Values estimated by a neural network.

| Compound | Symmetry | System | Functional | Remark | Result |
|---|---|---|---|---|---|
| Be₃CdS₄ | R3̄m | - | ML-HSEsol | - | low-frequency dielectric constant 9.9 |
| HfS₂(0001) deposited on CaS(100), fit 2 | - | - | ML-r²SCAN+rVV10 | this method failed a lab check | interfacial work of separation 0.32 J/m^2 |
| Mn₃Cr₃In₂O₁₂ | P3m1 | - | ML-r2SCAN | - | shear modulus 76 GPa |
| Tl2Ag2US4 | C2/m | (20-1) surface, from the bulk band edges | ML-r²SCAN+rVV10 | - | ionization energy 4.30 eV |
| FrAu₂As | Cmcm | T = 300 K | ML-r2SCAN | - | phonon thermal conductivity of the isotopically pure crystal 0.53 W m-1 K-1 |
| AlH₂Br₃ | P6₃/mmc | - | ML-r²SCAN+rVV10 | - | effective hole mass 2.25 m_e |
| SrSn5Te6 | P212121 | - | ML-HSE06 | - | predicted VBM–CBM gap 0.89 eV |
| Sr₂PtIn₂As₃(0001) surface | P6̄m2 | - | ML-r²SCAN+rVV10 | - | workfunction 4.58 eV |